1. Zn₂Zr₃O₈ (#186), neutral Zn vacancy (VZn), in the zinc-rich limit: ML-DFT-r2SCAN formation energy 6.45 eV
2. CaZrSe₃ (#148), neutral Se vacancy (VSe), in the selenium-rich limit: ML-r2SCAN+rVV10 formation energy 4.22 eV
3. Y₂Ce₃N₆ (#12), neutral N vacancy (VN), in the nitrogen-rich limit: ML-DFT-r2SCAN formation energy 1.95 eV
4. Rh₂Ge (#62), neutral Rh vacancy (VRh), in the rhodium-rich limit: ML-DFT-r2SCAN formation energy 0.86 eV